Properties predicted by machine learning for materials that may not exist (not first-principles results).

ML-r2SCAN run on Y2AlN3 (C2/c) finished: optical dielectric constant = 6.48